According to ML-r2SCAN+rVV10, amorphous La0.65Al0.26Ta0.09O1.59 (remark: a learned potential made the glass) has an elastic modulus of 88 GPa.